Estimates, from a fitted model

Columns: ML-estimated formation enthalpy [eV/atom]; ML-estimated incompressibility [GPa]
Co3Ni2F10, -2.3, 110
NSe3, 0.34, 14
IO5Rb3, -1.3, 29
Mo13Pt, -0.01, 280
WZr, -0.05, 170
Pr2Y2Fe2S9, -1.8, 76
Al13Ca, -0.10, 70
Zn3FeF8, -2.6, 100
HfIrPt2, -1.0, 270
Al0.7Mg0.3N, -1.5, 180
CaH4O6Te, -1.6, 56
Hg3Bi2 (P-3m1), 0.00, 35
Y4OsB13, -0.64, 190
Pm2S3, -2.4, 80
K4Hf3Sn2Br12Cl12, -1.7, 11
C4Li17, -0.04, 30
Al3Os, -0.48, 140
HfAu, -0.59, 160
BaCs2O2, -1.9, 28
WN0.9702O0.0098, -0.26, 390
cubic ClH2NaO (Pm-3m), -1.5, 23
Ag3LiO6W2, -1.4, 110
K3GeF7, -3.0, 31
Br2C2Ge3N6, 0.01, 20